Calculated results with some random noise added

Compound & Symmetry & System & Method & Remark & Result \\
\hline
Ga2O3 & C2/m & Pt migration by the interstitial mechanism, β-phase, charge 0 & approximate HSE06 & - & hopping barrier for long-range diffusion (along [0 1 0]) 0.65 eV \\
ZrSiO4 & I41/amd & N hopping via vacancies, zircon-type, on O's site, paired with a vacancy of O, charge -1 & approximate r2SCAN & At the highest saddle the closed shell isn't the lowest electronic state & migration barrier (in all three dimensions) 4.22 eV \\
SnO2 & P42/mnm & aluminum migration by the vacancy mechanism, rutile, on Sn's site, paired with a vacancy of Sn, charge -5 & approximate r2SCAN & The guest and the vacancy have formal charges of one sign, so they may repel, and be kept together only by the definition & migration enthalpy (in all three dimensions) 2.01 eV \\
GaN & P63mc & diffusing Cr interstitials [+3], wurtzite, unpaired electrons: 3 & approximate r2SCAN & - & kinetic barrier to long-range diffusion (within the (0 0 1) plane) 2.56 eV \\
C & - & 0 state of Ag_int, diamond-cubic, unpaired electrons: 3 & approximate r2SCAN & If the spin changes on the way, to 1 unpaired electrons, the barrier in r2SCAN could be as low as 4.51 eV; If the spin changes on the way, to 1 unpaired electrons, the barrier in HSE06 could be as low as 4.36 eV & migration barrier (in all three dimensions) 6.29 eV \\
TiO2 & - & interstitial Mo atom [+6], rutile & approximate HSE06 & r2SCAN's barrier changed by +0.97 eV from the smaller supercell to the larger, so it may not be converged in the cell's size & rate-limiting migration barrier (along [1 -1 0]) 1.65 eV \\
Mo & Im-3m & H migration by the interstitial mechanism, bcc & approximate r2SCAN & - & migration barrier (in all three dimensions) 0.01 eV \\
YOF & R-3m & interstitial H carrying total charge -1, rhombohedral & approximate r2SCAN & - & migration barrier (in all three dimensions) 1.05 eV \\
SnO & - & Br interstitial in the -1 charge state, tetragonal & approximate HSE06 & The lowest form's or the saddle's largest moves, in the smaller cell and then in HSE06, add up to over 0.8 Å, so HSE06's value is less sure & long-range migration barrier (within the (0 0 1) plane) 0.44 eV \\
zinc-blende GaAs & - & mobile interstitial F, q = -1 & approximate r2SCAN & - & kinetic barrier to long-range diffusion (in all three dimensions) 0.56 eV \\
MgO & - & -1 state of the Sb interstitial, rock-salt & approximate r2SCAN & - & kinetic barrier to long-range diffusion (in all three dimensions) 1.16 eV \\
Sc2O3 & - & Cl on the O site paired with a O vacancy in charge state +3, bixbyite & approximate r2SCAN & - & kinetic barrier to long-range diffusion (in all three dimensions) 1.72 eV \\
SiO2 & P3221 & interstitial Hf in charge state +2, α-quartz & approximate r2SCAN & The lowest form's or the saddle's largest moves, in the smaller cell and then in HSE06, add up to over 0.8 Å, so HSE06's value is less sure; At the highest saddle the closed shell isn't the lowest electronic state & rate-limiting migration barrier (along [0 0 1]) 1.67 eV \\
Rh & - & Pd on Rh moving with a neighbouring V_Rh, fcc & approximate r2SCAN & - & kinetic barrier to long-range diffusion (in all three dimensions) 2 eV \\
Si & Fd-3m & migration of interstitial Hf, diamond-cubic, charge +1, unpaired electrons: 3 & approximate r2SCAN & If the spin changes on the way, to 1 unpaired electrons, the barrier in r2SCAN could be as low as 2.18 eV; If the spin changes on the way, to 1 unpaired electrons, the barrier in HSE06 could be as low as 2.21 eV & migration barrier (in all three dimensions) 2.52 eV \\
InGaAs2 & P-4m2 & C(i) [+2], ordered zinc-blende & approximate r2SCAN & - & rate-limiting migration barrier (within the (0 0 1) plane) 0.86 eV \\
α-Al2O3 & - & Sc on the Al site paired with a Al vacancy in the -3 charge state & approximate r2SCAN & - & migration barrier (in all three dimensions) 2.4 eV \\
hafnon, HfSiO4 & - & +5 state of interstitial P & approximate HSE06 & r2SCAN's barrier changed by -0.31 eV from the smaller supercell to the larger, so it may not be converged in the cell's size; In r2SCAN a form with the displaced host atom further from the guest, or the host further rearranged, lies up to 0.6 eV below the lowest compact form & migration energy (along [0 0 1]) 1.24 eV \\
In2O3 & Ia-3 & interstitial Mg diffusion, bixbyite, charge +2 & approximate r2SCAN & - & long-range migration barrier (in all three dimensions) 1.53 eV \\
HfZrO4 & Pc & S interstitial in charge state +2, ordered ferroelectric & approximate HSE06 & - & rate-limiting migration barrier (along [1 0 0]) 1.29 eV \\
Cu2O & - & Li_i in the +1 charge state, cuprite & approximate HSE06 & - & hopping barrier for long-range diffusion (in all three dimensions) 0.19 eV \\
wurtzite ZnO & - & interstitial Al atom in charge state +3 & approximate r2SCAN & In r2SCAN a form with the displaced host atom further from the guest, or the host further rearranged, lies up to 0.3 eV below the lowest compact form & long-range migration barrier (within the (0 0 1) plane) 1.49 eV \\
SiC & P63mc & interstitial Be diffusion, 4H, charge +2 & approximate HSE06 & - & long-range migration barrier (within the (0 0 1) plane) 1.75 eV \\
BAs & F-43m & vanadium migration by the interstitial mechanism, zinc-blende, charge +1, unpaired electrons: 2 & approximate DFT-r2SCAN & - & migration barrier (in all three dimensions) 2.67 eV \\